Learned estimates of DFT results for known or invented materials:

1. P-62m Pd2Si(10-10) on F-43m LuNiSb(110): ML-r²SCAN+rVV10 (remark: this method failed a lab check) ideal work of separation 2.63 J/m2
2. monoclinic Ga2O3 (100) with a cubic CaS (100) overlayer: ML-r²SCAN+rVV10 (remark: this method failed a lab check) ideal work of separation 0.58 J/m2
3. hexagonal Ni3N (0001) with a perovskite GdScO3 (001) overlayer: ML-r²SCAN+rVV10 (remark: this method failed a lab check) ideal work of separation 2.38 J/m2
4. bcc W (110) with a tetragonal Sn (110) overlayer: ML-r²SCAN+rVV10 (remark: this method failed a lab check) ideal work of separation 3.05 J/m2
5. cubic RbBr (110) with a tetragonal Sn (100) overlayer: ML-r²SCAN+rVV10 (remark: this method failed a lab check) ideal work of separation 0.28 J/m2
6. orthorhombic Ag3Sn (001) with a monoclinic CuAl (11-2) overlayer: ML-r²SCAN+rVV10 (remark: this method failed a lab check) ideal work of separation 2.01 J/m2
7. wurtzite-stannite Cu2MgSiSe4 (010) with a monoclinic Nb2Se (001) overlayer: ML-r²SCAN+rVV10 (remark: this method failed a lab check) ideal work of separation 0.67 J/m2
8. ferroelectric orthorhombic HfO2 (100) with a 2H-AgAlO2 (10-10) overlayer: ML-r²SCAN+rVV10 (remark: this method failed a lab check) ideal work of separation 1.09 J/m2
9. P63/mcm Hf5Si3(10-10) on P-4m2 Si3Ge(112) [diamond structure (110)]: ML-r²SCAN+rVV10 (remark: this method failed a lab check) ideal work of separation 3.43 J/m2
10. Fd-3m CoAl2O4(100) on F-43m AlP(100): ML-r²SCAN+rVV10 (remark: this method failed a lab check) ideal work of separation 3.19 J/m2
11. C15 NdPt2 (110) with a trigonal PtSe2 (0001) overlayer, fit 4: ML-r²SCAN+rVV10 (remark: this method failed a lab check) ideal work of separation 1.63 J/m2
12. cubic ZnO (100) with a Mn5Si3-type Y5Si3 (10-10) overlayer: ML-r²SCAN+rVV10 (remark: this method failed a lab check) ideal work of separation 2.53 J/m2